# Predictions of a model fitted to DFT for real and hypothetical materials (not simulated directly)

compound & space group & case & theory & result \\
\hline
Co3Ga2Cd3As3S9 & P4/n & 300 K & ML-r²SCAN & median lifetime of the phonons responsible for heat conduction 32 ps \\
Hf2Ca3Te4O14 & C2/c & - & ML-r2SCAN+U & magnetization M 0.00 μB per atom \\